Estimated by a model fitted to DFT

With ML-HSE06, we obtain for a complex of Co at an interstitial site and the Ca-on-Ti substitution at nearest-neighbour separation in rutile TiO2 a binding energy (positive if they attract) (Fermi level at the host's own trapped hole's level) of 0.41 eV.
With ML-HSE06, we obtain for the Be_Ga-La_Ga complex in zinc-blende GaAs a binding energy (positive if they attract) (Be_Ga(-1) + La_Ga(0) → Be_Ga–La_Ga(-1)) of 0.21 eV.
Calculations on Au on C's site next to Te on C's site in C [Fd-3m] with ML-HSE06 yield a defect-pair binding energy for Au_C(-1) + Te_C(0) → Au_C–Te_C(-1) of 5.85 eV.
With ML-estimated HSE06, we obtain for the As_Hf-In_Hf complex in monoclinic HfO2 a binding energy (positive if they attract) (As_Hf(+1) + In_Hf(-1) → As_Hf–In_Hf(0)) of 0.43 eV.
Calculations on a complex of Li substituting for Ga and an interstitial Co atom at nearest-neighbour separation in CuAu-type InGaAs2 (an ordered alloy) with estimated HSE06 yield a fixed-charge binding energy for Li_Ga(-1) + Co_i(+2) → Li_Ga–Co_i(+1) of 1.38 eV.
Calculations on the Sr_Si-F_i complex in α-quartz SiO2 [P3221] with estimated HSE06 yield a binding energy (positive if they attract) (Sr_Si(0) + F_i(-1) → Sr_Si–F_i(-1)) of 2.01 eV.
With ML-predicted HSE06, we obtain for a complex of substitutional potassium on the tungsten sublattice and sulfur at a selenium site in 2H-WSe2 a binding energy (positive if they attract) (K_W(0) + S_Se(0) → K_W–S_Se(0)) of 0.66 eV.
Calculations on the first-neighbour pair formed by Na substituting for Zn and substitutional C on the O site in wurtzite ZnO [P63mc] with ML-HSE06 yield an energy gain upon C_O(+1) + Na_Zn(-1) → C_O–Na_Zn(0) of 1.04 eV.
Calculations on a nearest-neighbor pair of Sc on the Si site and Bi at a C site in 4H-SiC [P63mc] with ML-predicted HSE06 yield a binding energy of the pair in charge state -2 of 0.04 eV.
Calculations on a complex of a single In atom replacing B and one Cr atom in an interstitial position at nearest-neighbour separation in c-BN with ML-estimated HSE06 yield a binding energy evaluated at the valence band's top of 0.17 eV.
With ML-estimated HSE06, we obtain for the nearest-neighbour configuration of the Co_i defect and Na substituting for Cu in cuprite (Cu2O) a binding energy (positive if they attract) (Na_Cu(0) + Co_i(-1) → Na_Cu–Co_i(-1)) of 0.19 eV.
Calculations on a nearest-neighbor pair of a P_N substitution and As at a N site in 2H-AlN with ML-estimated HSE06 yield a pair binding energy for a Fermi level at the conduction band's bottom of 0 eV.